crystal, symmetry, system, method, formation enthalpy [eV]
ordered In0.25Al0.75N, P-43m, "point defect V(Al)^{×}, Al-rich limit", ML-DFT-r2SCAN, 9.52
AgCa3Si3, Imm2, "point defect V(Si)^{×}, Si-rich limit", ML-DFT-r2SCAN, 1.68
Al22Pb7, Cmcm, "point defect V(Al)^{×}, Al-rich limit", ML-DFT-r2SCAN, -0.01
Ba2KLaNb2O12Ti2, P42/nnm, "point defect V(O)^{×}, O-rich limit", ML-DFT-r2SCAN, 6.41
Cr7Ge, P21/c, "point defect V(Cr)^{×}, Cr-rich limit", ML-DFT-r2SCAN, 1.19
Na4Al3Sn3O12Br, P-43n, "neutral Na vacancy, Na-rich", ML-DFT-r2SCAN, 5.50
CoO6SbSr2, P-1, "point defect V(O)^{×}, O-rich limit", ML-r2SCAN+U, 3.20
LaInO3, P63cm, "neutral O vacancy, O-rich", ML-DFT-r2SCAN, 4.10